ML-r2SCAN gives Sc₂CrGa₃ [Cmmm] a K of 86 GPa.

ML-r2SCAN predicts that TiWC [P3m1] has a K of 259 GPa.

ML-r2SCAN+U+rVV10 predicts that Mn(OH)Br [Pnma] has a K of 30 GPa.

ML-r2SCAN+rVV10 predicts that TiMo₂Se₄S₂ [Cc] has a K of 36 GPa.

ML-r2SCAN predicts that Sc₆InGa₂ [P6̄2m] has a K of 72 GPa.

ML-r2SCAN gives Ca₃LaRh₈ [R3m] a K of 138 GPa.

ML-r2SCAN+U predicts that Sr₃Cr₂MoO₉ [P1̄] has a K of 170 GPa.

ML-r2SCAN predicts that HfCuBi [Pnma] has a K of 84 GPa.

ML-r2SCAN predicts that HfNiAs₂ [P4/nmm] has a K of 142 GPa.

ML-r2SCAN+rVV10 predicts that MnTiS₄ [C2/m] has a K of 30 GPa.

ML-r2SCAN gives Ba₂IrCuGa₄ [Amm2] a K of 56 GPa.

ML-r2SCAN gives MgInSn6 [P4/mmm] a K of 49 GPa.

ML-r2SCAN predicts that Mg₁₂In₃Al [P4/mmm] has a K of 46 GPa.

ML-r2SCAN gives LaIn₃S₆ [P2₁/m] a K of 69 GPa.

ML-r2SCAN predicts that Ca₆NdSi₉Pd₂Rh [Cm] has a K of 74 GPa.

ML-r2SCAN gives HgBe₄TeSe₃ [R3m] a K of 53 GPa.